* In0.375Al0.625P–Al0.4375Ga0.5625As heterointerface, strained to Ge (110): ML-HSE06+SOC (remark: this method failed a lab check) electron barrier from the first layer into the second 0.28 eV